Surrogate-model predictions

According to estimated r²SCAN+rVV10, orthorhombic BaAg2(112) on a trigonal CaMg2N2(0001) substrate (remark: this method failed a lab check: work of separation) has a W_sep of 0.94 J m-2. According to estimated r²SCAN+rVV10, orthorhombic NiGe(011) on a L12 CuAu3(100) substrate has a W_sep of 2.49 J m-2. According to estimated r²SCAN+rVV10, tetragonal BiOF(001) on a rhombohedral LaAlO3(01-12) substrate has a W_sep of 0.87 J m-2. According to estimated r²SCAN+rVV10, a Na(110) coating on PdSi(011) (remark: this method has passed no lab check, and failed one on pairs that react) has a W_sep of 1.57 J m-2. At the estimated r²SCAN+rVV10 level, an Au(001) coating on GaN(10−10) (remark: this method failed its lab check) shows a W_sep of 1.61 J m-2. At the estimated r²SCAN+rVV10 level, C2/c Cu6Sn5(110) on R-3m Sb(01-15) shows a W_sep of 1.01 J m-2. According to estimated r²SCAN+rVV10, R-3m Ge4As2Te7(0001) on Fm-3m Tl2PtCl6(111) has a W_sep of 0.37 J m-2. At the estimated r²SCAN+rVV10 level, monoclinic NbSb2(10-1) on a trigonal SrSb2O6(11-20) substrate (remark: this method failed a lab check: work of separation) shows a W_sep of 0.75 J m-2. According to estimated r²SCAN+rVV10, tetragonal ZrO2(001) on a cubic InAs(110) substrate has a W_sep of 0.58 J m-2. At the estimated r²SCAN+rVV10 level, antiperovskite Ti3InN(100) on a tetragonal SrGa4(103) substrate shows a W_sep of 2.22 J m-2. According to estimated r²SCAN+rVV10, P21/c Pt5Se4(001) on I-42d CuInSe2(110) (remark: this method failed a lab check: work of separation) has a W_sep of 0.64 J m-2. According to estimated r²SCAN+rVV10, L21 Co2FeAl(111) on a cubic Na2S(111) substrate (remark: this method failed a lab check: work of separation) has a W_sep of 0.81 J m-2. At the estimated r²SCAN+rVV10 level, Cmcm YGe3(010) on Pm-3m ScAl3(100) shows a W_sep of 2.72 J m-2. According to estimated r²SCAN+rVV10, α-Al(100) on an orthorhombic Ba5Sb4(100) substrate (remark: this method failed a lab check: work of separation) has a W_sep of 1.21 J m-2. According to estimated r²SCAN+rVV10, tetragonal Ti4O5(101) on a monoclinic Ta6S(001) substrate has a W_sep of 3.79 J m-2. At the estimated r²SCAN+rVV10 level, hexagonal TaSi2(0001) on a D03 Fe3Si(100) substrate shows a W_sep of 4.74 J m-2.